Output of a DFT surrogate for materials that may not exist (not first-principles results).

## PbZr0.25Ge0.75O3/CaHfO3, strained to KNbO3 (001)
an ML model of a dielectric-dependent hybrid with spin–orbit coupling results
remark: this method failed a lab check
ΔEv (PbZr0.25Ge0.75O3 relative to CaHfO3): 1.08 eV

## β-Al1.25In0.5Ga0.25O3/β-Al0.75In0.5Ga0.75O3, strained to β-AlGaO3 (−201)
an ML model of a dielectric-dependent hybrid with spin–orbit coupling results
remark: this method failed a lab check
ΔEv (β-Al1.25In0.5Ga0.25O3 relative to β-Al0.75In0.5Ga0.75O3): -0.19 eV

## β-Al0.25In0.5Ga1.25O3/β-(Al0.375Ga0.625)2O3, strained to β-Bi2O3 (010)
an ML model of a dielectric-dependent hybrid with spin–orbit coupling results
remark: this method failed a lab check
ΔEv (β-Al0.25In0.5Ga1.25O3 relative to β-Al0.75Ga1.25O3): 0.13 eV

## Ba0.5Sr0.5TiO3/KNbO3, strained to Ba0.5Pb0.5ZrO3 (001)
an ML model of a dielectric-dependent hybrid with spin–orbit coupling results
remark: this method failed a lab check
ΔEv (Ba0.5Sr0.5TiO3 relative to KNbO3): 0.13 eV

## PbSn0.5Ti0.5O3/K0.5Na0.5Ta0.5Nb0.5O3, strained to BiScO3 (001)
an ML model of a dielectric-dependent hybrid with spin–orbit coupling results
remark: this method failed a lab check
ΔEv (PbSn0.5Ti0.5O3 relative to K0.5Na0.5Ta0.5Nb0.5O3): 0.66 eV

## SrSnO3/La0.5Y0.5ScO3, strained to PrScO3 (001)
an ML model of a dielectric-dependent hybrid with spin–orbit coupling results
remark: this method failed a lab check
ΔEv (SrSnO3 relative to La0.5Y0.5ScO3): -0.71 eV

## NaSbO3/BaHf0.75Ti0.25O3 on LaAl0.25Sc0.75O3(001)
an ML model of a dielectric-dependent hybrid with spin–orbit coupling results
remark: this method failed a lab check
ΔEv (NaSbO3 relative to BaHf0.75Ti0.25O3): -0.43 eV

## SrSn0.25Ti0.75O3/Ba0.5Sr0.5TiO3, strained to La0.5Y0.5ScO3 (001)
an ML model of a dielectric-dependent hybrid with spin–orbit coupling results
remark: this method failed a lab check
ΔEv (SrSn0.25Ti0.75O3 relative to Ba0.5Sr0.5TiO3): -0.28 eV

## KTaO3/YSc0.5Lu0.5O3, strained to YGa0.25Lu0.75O3 (001)
an ML model of a dielectric-dependent hybrid with spin–orbit coupling results
remark: this method failed a lab check
ΔEv (KTaO3 relative to YSc0.5Lu0.5O3): -0.23 eV

## CaHfO3/SrZrO3, strained to GdScO3 (001)
an ML model of a dielectric-dependent hybrid with spin–orbit coupling results
remark: this method failed a lab check
ΔEv (CaHfO3 relative to SrZrO3): 0.11 eV

## SrSnO3/Sr0.5Ca0.5Sn0.25Ti0.75O3 on NaTaO3(001)
an ML model of a dielectric-dependent hybrid with spin–orbit coupling results
remark: this method failed a lab check
ΔEv (SrSnO3 relative to Sr0.5Ca0.5Sn0.25Ti0.75O3): -0.64 eV

## β-Ga2O3/β-(Al0.625Ga0.375)2O3, strained to β-In0.25Ga1.75O3 (010)
an ML model of a dielectric-dependent hybrid with spin–orbit coupling results
remark: this method failed a lab check
ΔEv (β-Ga2O3 relative to β-Al1.25Ga0.75O3): 0.08 eV

## Y0.5Bi0.5ScO3/PbHfO3, strained to SrTiO3 (001)
an ML model of a dielectric-dependent hybrid with spin–orbit coupling results
remark: this method failed a lab check
ΔEv (Y0.5Bi0.5ScO3 relative to PbHfO3): 0.22 eV

## β-Al0.5In0.25Ga1.25O3/β-Al0.5In0.5GaO3 on β-Ga2O3(−201)
an ML model of a dielectric-dependent hybrid with spin–orbit coupling results
remark: this method failed a lab check
ΔEv (β-Al0.5In0.25Ga1.25O3 relative to β-Al0.5In0.5GaO3): -0.26 eV

## β-(Al0.25Ga0.75)2O3/β-(Al0.625Ga0.375)2O3, strained to β-Al1.25In0.25Ga0.5O3 (−201)
an ML model of a dielectric-dependent hybrid with spin–orbit coupling results
remark: this method failed a lab check
ΔEv (β-Al0.5Ga1.5O3 relative to β-Al1.25Ga0.75O3): 0.26 eV

## Ba0.5Pb0.5Hf0.5Ti0.5O3/Sr0.5Pb0.5ZrO3, strained to Sr0.5Pb0.5ZrO3 (001)
an ML model of a dielectric-dependent hybrid with spin–orbit coupling results
remark: this method failed a lab check
ΔEv (Ba0.5Pb0.5Hf0.5Ti0.5O3 relative to Sr0.5Pb0.5ZrO3): -0.33 eV